# Learned estimates of DFT results (not calculations)

With ML-r²SCAN, we obtain for CaZr2O2N2 (Cmc21) an estimated band gap of 2.10 eV.